Rough figures, taken from calculations and perturbed at random

formula & space group & system & theory & remark & result \\
\hline
HfZrO4 & Pc & 1NN complex of the O vacancy with La at a site normally held by Hf, an ordered alloy & approximate HSE06 & - & transition level above valence band (+1/0) 3.58 eV \\
m-ZrO2 & - & La occupying one Zr site and a single Mg atom replacing Zr on neighbouring sites & approximate HSE06 & the host may rearrange around La_Zr–Mg_Zr(+1); a lower state of La_Zr–Mg_Zr(+1) may be missing; the host may rearrange around Mg_Zr(+1) & reaction energy gain for La_Zr(0) + Mg_Zr(+1) → La_Zr–Mg_Zr(+1) 0.74 eV \\
α-Al2O3 & - & single Ti atom replacing Al and a single H interstitial on neighbouring sites & approximate HSE06 & - & location of ε(0/-1) above the valence band edge 5.65 eV \\
silicon & - & Al-on-Si substitution next to Ga on the Si sublattice & approximate HSE06 & - & ε(-1/-2) referenced to the valence band edge 1.46 eV \\
HfO2 & Pca21 & single Ta atom replacing Hf directly beside substitutional Al on the Hf site & approximate HSE06 & - & binding energy (positive if they attract) (Al_Hf(-1) + Ta_Hf(+1) → Al_Hf–Ta_Hf(0)) 0.37 eV \\
ZrSiO4 & I41/amd & single Y atom replacing Zr and the P_Si substitutional defect on neighbouring sites & approximate HSE06 & - & complex binding energy, P_Si(+1) + Y_Zr(-1) → P_Si–Y_Zr(0) 0.21 eV \\
3C-SiC & - & 1NN complex of N occupying one C site with substitutional Al on the Si site & approximate HSE06 & - & charge-conserving binding energy for Al_Si(-1) + N_C(+1) → Al_Si–N_C(0) 1 eV \\
2H-AlN & - & Ti_Al-H_i pair & approximate HSE06 & - & thermodynamic 0/-1 level above the valence band 4.49 eV \\
bixbyite In2O3 & Ia-3 & single Hf atom replacing In paired with Zr occupying one In site at nearest-neighbour distance & approximate HSE06 & - & binding energy (positive if they attract) (between neutral defects) -0.38 eV \\
β-Si3N4 & - & Si at a site normally held by N and the O-on-N substitution on neighbouring sites & approximate HSE06 & some electrons of O_N–Si_N(-4) may be the host's own; O_N–Si_N(-4) may not be converged; the host may rearrange around O_N(-3); some electrons of O_N(-3) may be the host's own & energy released by the reaction O_N(-3) + Si_N(-1) → O_N–Si_N(-4) 0.18 eV \\
wurtzite GaN & P63mc & 1NN complex of S occupying one N site with the Ga monovacancy & approximate HSE06 & S_N–v_Ga can rearrange into a lower defect & (+1/0) level measured from the valence band maximum 1.01 eV \\
crystalline InGaZnO4, with Ga and Zn ordered in rows & - & Ga on the Zn sublattice next to a single In vacancy & approximate HSE06 & Ga_Zn–v_In can rearrange into a lower defect & binding energy (positive if they attract) (Ga_Zn(+1) + v_In(-2) → Ga_Zn–v_In(-1)) 0.29 eV \\